Surrogate-model predictions

When substitutional Zn on the Hf sublattice beside a W atom occupying a Zr site in HfZrO4 in Pc (an ordered alloy) is calculated with estimated HSE06 (remark: shallow levels aren't counted), the -4/-5 ionization level above the VBM is 5.31 eV.